amorphous Si50Y43Al7 oxide / ML-r²SCAN (remark: a learned potential made the glass) / formation energy -3.32 eV/atom